Estimates for ideal, clean interfaces

formula  functional  remark  work of separation [J/m²]
I4/mmm TiAl3(001) on F-43m GaN(110)  ML-estimated r2SCAN+rVV10  this method failed a lab check: work of separation  2.53
orthorhombic CuSe2(001) deposited on orthorhombic ZnSiN2(120)  ML-estimated r2SCAN+rVV10  this method failed a lab check: work of separation  1.18